According to ML-HSE06, the (100) surface plane of EuPO4 (europium phosphate) (I41/amd) (from the bulk band edges) has an IP of 8.93 eV.
According to ML-r²SCAN, Ca2Ti7O16(010) surface (Pmc21) (from the bulk band edges) has an IP of 7.26 eV.